Surrogate-model predictions

With surrogate r²SCAN+rVV10, we obtain for a CuZn(110) coating on quartz-structured GeO2(0001) (remark: this method failed a lab check: a work of adhesion's change between two substrates) a separation work of 0.4 J/m2.
Calculations on Fm-3m Rh(100) grown on I4/m Ta4N5(001) with surrogate r²SCAN+rVV10 yield an ideal work of separation (W_sep) of 3.6 J/m2.
With surrogate r²SCAN+rVV10, we obtain for R-3c Ga2O3(01-12) on P-3m1 Rb2PtC2(10-10) an ideal work of separation (W_sep) of 0.56 J/m2.
With surrogate r²SCAN+rVV10, we obtain for P-3m1 Rb2PtC2(10-10) on Fm-3m SrTe(100) an ideal work of separation (W_sep) of 0.19 J/m2.
Calculations on Pm-3m NiAl(110) on P4/mmm Sr2Nb5O9(001) with surrogate r²SCAN+rVV10 yield an ideal work of separation (W_sep) of 1.55 J/m2.
Calculations on Pm-3m Cu3Au(111) grown on Im-3m Mo(110) with surrogate r²SCAN+rVV10 yield an ideal work of separation (W_sep) of 3.82 J/m2.
Calculations on a Rh(111) coating on CaSnO3(001) with surrogate r²SCAN+rVV10 (remark: this method failed a lab check: a work of adhesion's change between two substrates) yield a separation work of 1.97 J/m2.
Calculations on Fm-3m Pt(111) grown on R-3c LaCuO3(10-14) with surrogate r²SCAN+rVV10 yield an ideal work of separation (W_sep) of 2 J/m2.
Calculations on Fm-3m HfC(100) grown on P4/mbm Nb3Si2(100) with surrogate r²SCAN+rVV10 yield an ideal work of separation (W_sep) of 2.69 J/m2.
With surrogate r²SCAN+rVV10, we obtain for P2_1/m HfTe3(001) grown on P6_3/mmc Ti(0001) an ideal work of separation (W_sep) of 2.22 J/m2.
Calculations on an Au(111) coating on YB6(111) with surrogate r²SCAN+rVV10 (remark: this method has passed no lab check, and failed one on pairs that react) yield a separation work of 1.53 J/m2.
With surrogate r²SCAN+rVV10, we obtain for Fm-3m KI(100) grown on Pca2_1 ZrO2(100) an ideal work of separation (W_sep) of 0.46 J/m2.